# ML estimates (not first-principles results)

With ML-DFT-r2SCAN, we obtain for BK2O3Rb (Pmmn, No. 59) a maximum longitudinal phonon frequency at the Gamma point of 1298 1/cm.

With ML-r²SCAN+rVV10, we obtain for Ba3Pt6SeS13 (P-1) a maximum longitudinal phonon frequency at the Gamma point of 423 1/cm.

Calculations on O6RbVW (Ima2, No. 46) with ML-DFT-r2SCAN yield a maximum longitudinal phonon frequency at the Gamma point of 985 1/cm.

Calculations on K3In3C2Cl7F11 (Pbca) with ML-DFT-r2SCAN yield a maximum longitudinal phonon frequency at the Gamma point of 1479 1/cm.

With ML-DFT-r2SCAN, we obtain for Gd4O4Se3 (Amm2, No. 38) a maximum longitudinal phonon frequency at the Gamma point of 546 1/cm.

With ML-DFT-r2SCAN, we obtain for As3Cd2Ge2P (C2, No. 5) a maximum longitudinal phonon frequency at the Gamma point of 356 1/cm.

With ML-DFT-r2SCAN, we obtain for F10SrZr2 (C2/c, No. 15) a maximum longitudinal phonon frequency at the Gamma point of 654 1/cm.

With ML-r²SCAN+U, we obtain for Mo3O14SrV2 (P2_1/m, No. 11) a maximum longitudinal phonon frequency at the Gamma point of 1039 1/cm.